# A fitted model's guesses for known or invented materials (not calculations)

With ML-r2SCAN+U, we obtain for SrMnB2O5 (space group Pbca, #61) an ε∞ of 3.0.